Surrogate-model predictions for possibly hypothetical materials (not calculations).

When LuBO3 (space group P6_3/m) is calculated with ML-HSE06, the predicted band gap is 6.33 eV.

We ran ML-r²SCAN on a learned potential's paths on barium diffusion via vacancies in BaHgAs (space group P6_3/mmc) (path: the easiest) and found that its migration barrier is 1.69 eV.